Values estimated by a neural network for possibly hypothetical materials (not calculations).

Calculations on a La5Si3 contact on SiGe(110) with ML-r²SCAN with HSE06 band edges (remark: this method failed a lab check) yield an n-type Schottky barrier height of 0.66 eV.